Machine-learning estimates for real and hypothetical materials (not simulated directly).

With ML-DFT (r2SCAN), we obtain for intermetallic Ga<sub>6</sub>Ni<sub>2</sub>Zr in Immm, orthorhombic a resistivity times mean free path along worst axis of 22.1 ×10⁻¹⁶ Ω m².
Calculations on Mg2CrFe9 in P4/mmm with ML-DFT (r2SCAN) yield a resistivity times mean free path along worst axis of 21.5 ×10⁻¹⁶ Ω m².
Calculations on LaTi<sub>6</sub>InN<sub>5</sub> (lanthanum titanium indium nitride) in R3, rhombohedral with ML-DFT (r2SCAN) yield a resistivity times mean free path along worst axis of 30.7 ×10⁻¹⁶ Ω m².
Calculations on intermetallic Ca<sub>2</sub>Ni<sub>16</sub>Zn in R3m, rhombohedral with ML-DFT (r2SCAN) yield a resistivity times mean free path along worst axis of 16.8 ×10⁻¹⁶ Ω m².
With ML-DFT (r2SCAN), we obtain for intermetallic YPd<sub>4</sub>Au<sub>5</sub> in Pca2<sub>1</sub>, orthorhombic a resistivity times mean free path along worst axis of 25.3 ×10⁻¹⁶ Ω m².
With ML-r2SCAN+rVV10, we obtain for La4AuTe3 in Cmmm a resistivity times mean free path along worst axis of 36.0 ×10⁻¹⁶ Ω m².
Calculations on Al<sub>2</sub>Pt<sub>56</sub>Sb<sub>14</sub>Se<sub>7</sub>Ti in P1, triclinic with ML-DFT (r2SCAN) yield a resistivity times mean free path along worst axis of 63 ×10⁻¹⁶ Ω m².
With ML-DFT (r2SCAN), we obtain for intermetallic Mn<sub>4</sub>Zn<sub>3</sub>CuRu<sub>2</sub> in Pnma, orthorhombic a resistivity times mean free path along worst axis of 37.8 ×10⁻¹⁶ Ω m².
With ML-DFT (r2SCAN), we obtain for CuGaSiY<sub>2</sub>Zn<sub>3</sub> in R-3m, rhombohedral a resistivity times mean free path along worst axis of 25.2 ×10⁻¹⁶ Ω m².
Calculations on intermetallic Cu<sub>6</sub>ZnSn in P-6m2, hexagonal with ML-DFT (r2SCAN) yield a resistivity times mean free path along worst axis of 10.3 ×10⁻¹⁶ Ω m².
With ML-DFT (r2SCAN), we obtain for Hf2In2N in P63/mmc a resistivity times mean free path along worst axis of 43.4 ×10⁻¹⁶ Ω m².
Calculations on intermetallic LiLaTlZn in P-3m1, trigonal with ML-DFT (r2SCAN) yield a resistivity times mean free path along worst axis of 39.9 ×10⁻¹⁶ Ω m².
With ML-r2SCAN+rVV10, we obtain for intermetallic Ba<sub>2</sub>Cu<sub>2</sub>Bi in P-1, triclinic a resistivity times mean free path along worst axis of 92 ×10⁻¹⁶ Ω m².
Calculations on ordered Ba<sub>1.5</sub>Ca<sub>0.5</sub>Ni in P4/mmm, tetragonal with ML-DFT (r2SCAN) yield a resistivity times mean free path along worst axis of 46.3 ×10⁻¹⁶ Ω m².
Calculations on ZrGeAu2 in Pmmn with ML-DFT (r2SCAN) yield a resistivity times mean free path along worst axis of 33.7 ×10⁻¹⁶ Ω m².
Calculations on intermetallic ZnNiSn in P4/nmm, tetragonal with ML-DFT (r2SCAN) yield a resistivity times mean free path along worst axis of 10.3 ×10⁻¹⁶ Ω m².
With ML-DFT (r2SCAN), we obtain for Mg<sub>2</sub>Ru<sub>5</sub>PtB<sub>2</sub> (magnesium ruthenium platinum boride) in P4/mbm, tetragonal a resistivity times mean free path along worst axis of 23.9 ×10⁻¹⁶ Ω m².
With ML-DFT (r2SCAN), we obtain for intermetallic Rh<sub>2</sub>IrPt in P4/mmm, tetragonal a resistivity times mean free path along worst axis of 6.1 ×10⁻¹⁶ Ω m².
Calculations on Co<sub>2</sub>Ni<sub>3</sub>P<sub>3</sub> (cobalt nickel phosphide) in I4/mmm, tetragonal with ML-DFT (r2SCAN) yield a resistivity times mean free path along worst axis of 21.5 ×10⁻¹⁶ Ω m².
With ML-DFT (r2SCAN), we obtain for BaCa<sub>2</sub>Pt<sub>2</sub>Ge<sub>2</sub> (barium calcium platinum germanide) in Immm, orthorhombic a resistivity times mean free path along worst axis of 63 ×10⁻¹⁶ Ω m².
With ML-DFT (r2SCAN), we obtain for intermetallic La<sub>2</sub>Ni<sub>2</sub>Ga<sub>3</sub> in C2/m, monoclinic a resistivity times mean free path along worst axis of 19.5 ×10⁻¹⁶ Ω m².
With ML-DFT (r2SCAN), we obtain for intermetallic La<sub>2</sub>Ru<sub>2</sub>Cd in P4/mbm, tetragonal a resistivity times mean free path along worst axis of 31.1 ×10⁻¹⁶ Ω m².
Calculations on NiAl<sub>6</sub>Si<sub>2</sub> (nickel aluminum silicide) in P-62m, hexagonal with ML-DFT (r2SCAN) yield a resistivity times mean free path along worst axis of 17.8 ×10⁻¹⁶ Ω m².
Calculations on intermetallic Ti<sub>3</sub>MoZn<sub>2</sub> in P4/mmm, tetragonal with ML-DFT (r2SCAN) yield a resistivity times mean free path along worst axis of 26.9 ×10⁻¹⁶ Ω m².